# Properties predicted by machine learning for known or invented materials

Calculations on Al4NbZn5 (P4/mmm) with ML-DFT-r2SCAN yield a cohesive energy of 2.85 eV/atom.
Calculations on hexagonal Mn3Cu intermetallic (P6/mmm) with ML-DFT-r2SCAN yield a cohesive energy of 3.38 eV/atom.